Neural-network predictions for real and hypothetical materials (not first-principles results).

monolayer α-In2Se3 (tetrahedral In down) on TiTe2 by ML-r2SCAN+rVV10 -> work per unit area to rigidly separate the interface 0.24 J/m²
monolayer WSe2 on Ru(10-10) by ML-r2SCAN+rVV10 -> work per unit area to rigidly separate the interface 1.32 J/m²
monolayer MoSi2N4 on IrO2(110) by ML-r2SCAN+rVV10 -> work per unit area to rigidly separate the interface 0.51 J/m²
monolayer h-BN on Tl(10-10) by ML-r2SCAN+rVV10 -> work per unit area to rigidly separate the interface 0.26 J/m²
VTe<sub>2</sub>–monolayer arsenene interface by ML-r2SCAN+rVV10 -> work per unit area to rigidly separate the interface 0.26 J/m²
monolayer WSSe (S side down) on Ir(100) by ML-r2SCAN+rVV10 -> work per unit area to rigidly separate the interface 1.65 J/m²
In(101)–monolayer MoTe<sub>2</sub> interface by ML-r2SCAN+rVV10 -> work per unit area to rigidly separate the interface 0.45 J/m²
monolayer BiOCl on V(110) by ML-r2SCAN+rVV10 -> work per unit area to rigidly separate the interface 2.56 J/m²
monolayer Bi2Te3 on Nb(100) by ML-r2SCAN+rVV10 -> work per unit area to rigidly separate the interface 4.19 J/m²
monolayer ZrS2 on TiS2 by ML-r2SCAN+rVV10 -> work per unit area to rigidly separate the interface 0.25 J/m²
monolayer phosphorene on TiS2 by ML-r2SCAN+rVV10 -> work per unit area to rigidly separate the interface 0.31 J/m²
monolayer MoSSe (Se side down) on Ir(100) by ML-r2SCAN+rVV10 -> work per unit area to rigidly separate the interface 1.59 J/m²
monolayer MoSe2 on Zn(0001) by ML-r2SCAN+rVV10 -> work per unit area to rigidly separate the interface 0.46 J/m²
Re(0001)–monolayer GeS interface by ML-r2SCAN+rVV10 -> work per unit area to rigidly separate the interface 2.74 J/m²
1T-TaS<sub>2</sub>–monolayer SnSe<sub>2</sub> interface by ML-r2SCAN+rVV10 -> work per unit area to rigidly separate the interface 0.25 J/m²
NiTe<sub>2</sub>–monolayer Bi<sub>2</sub>Se<sub>3</sub> interface by ML-r2SCAN+rVV10 -> work per unit area to rigidly separate the interface 0.29 J/m²
monolayer BiOI on Ti(0001) by ML-r2SCAN+rVV10 -> work per unit area to rigidly separate the interface 1.22 J/m²
Al(111)–monolayer MoSSe (S side down) interface by ML-r2SCAN+rVV10 -> work per unit area to rigidly separate the interface 0.47 J/m²
monolayer α-In2Se3 (octahedral In down) on Td-MoTe2 by ML-r2SCAN+rVV10 -> work per unit area to rigidly separate the interface 0.27 J/m²
Re(0001)–monolayer h-BN interface by ML-r2SCAN+rVV10 -> work per unit area to rigidly separate the interface 0.89 J/m²
graphite–monolayer PdS<sub>2</sub> interface by ML-r2SCAN+rVV10 -> work per unit area to rigidly separate the interface 0.31 J/m²
W(111)–monolayer PbI<sub>2</sub> interface by ML-r2SCAN+rVV10 -> work per unit area to rigidly separate the interface 0.71 J/m²
monolayer α-In2Se3 (tetrahedral In down) on Bi(0001) by ML-r2SCAN+rVV10 -> work per unit area to rigidly separate the interface 0.24 J/m²
monolayer PdSe2 on NbN(100) by ML-r2SCAN+rVV10 -> work per unit area to rigidly separate the interface 2.61 J/m²